CaScPt (Pnma)
functional: ML-DFT (r2SCAN)
electron-phonon resistivity at 300 K: 60 μΩ cm

triclinic As2 Nb3 O20 Yb5 (P-1)
functional: ML-DFT (r2SCAN)
valence-band hole effective mass: 12.8 m_e

NbO–CdS(10-10) interface
functional: ML-r²SCAN with HSE06 band edges
remark: this method failed a lab check
φ_Bn: 0.23 eV

monoclinic Ca2 S8 Ti3 (C2/m)
functional: ML-r²SCAN+rVV10
electron effective mass: 1.18 m_e

tetragonal Cu3 Zn2 Zr1 (P4/mmm)
functional: ML-DFT (r2SCAN)
predicted E_g: 0.00 eV

orthorhombic Au3 Ba3 Pd2 (Cmcm)
functional: ML-PBEsol + SOC
electron-phonon resistivity at 300 K: 51 μΩ cm

Zr2ZnIn3 (Cmmm)
functional: ML-r²SCAN, quasi-harmonic to first order
r2SCAN-calculated average linear thermal expansivity at T = 300 K: 11.9 ppm/°C

MgIn12Ga7 (Cmcm)
functional: ML-DFT (r2SCAN)
formation enthalpy: 0.05 eV/atom